Machine-learning estimates for known or invented materials

We ran ML-DD-RSH-CAM on hydrogen at an interstitial site (H_i) in Ca2Zr3O8 [R-3m] (remark: further charges may be stable) and found that its (+/0) level relative to the valence band maximum is 5.53 eV.
When a fluorine antisite on the sulfur site (F_S) in Rb3TlRh3SF19 [P1] is calculated with ML-hybrid DFT (HSE06) (remark: further charges may be stable), the (+/0) level relative to the valence band maximum is 0.54 eV.
When Gd on Ni's site in BaNiO2 [Cmcm] is calculated with ML-hybrid DFT (HSE06) (remark: further charges may be stable; 4f levels left out), the (+/0) level relative to the valence band maximum is 1.69 eV.
When magnesium incorporated on the lithium sublattice (Mg_Li) in lithium cyanamide (Li2CN2) [I4/mmm] is calculated with ML-hybrid DFT (HSE06) (remark: further charges may be stable), the (+/0) level relative to the valence band maximum is 4.17 eV.